Machine-learning estimates, not calculations

At the estimated r2SCAN+rVV10 level, a Li(100)/KCl(100) stack (remark: this method failed a lab check: work of separation) shows a work of interfacial separation of 0.21 J/m2.
According to estimated r2SCAN+rVV10, a CoSi2(111)/LaTe(100) stack has a work of interfacial separation of 1.84 J/m2.
According to estimated r2SCAN+rVV10, a MnO2(100)/CuPN2(101) stack has a work of interfacial separation of 1.62 J/m2.
At the estimated r2SCAN+rVV10 level, an AlGaN2(100) [wurtzite (11-20)]/Bi2SiO5(100) stack shows a work of interfacial separation of 3.38 J/m2.
At the estimated r2SCAN+rVV10 level, a VB(010)/CoSi2(110) stack shows a work of interfacial separation of 4.56 J/m2.
At the estimated r2SCAN+rVV10 level, an Ag2SiS3(001)/AgLaOS(001) stack shows a work of interfacial separation of 1.14 J/m2.
At the estimated r2SCAN+rVV10 level, a Mn2Au(001)/Ni3C(10-14) stack shows a work of interfacial separation of 3.96 J/m2.
According to estimated r2SCAN+rVV10, the WSi-terminated W5Si3-type W5Si3(110)/Pb(001) interface (remark: this method has passed no lab check, and failed one on pairs that react) has a work of separation (WoS) of 2.08 J/m2.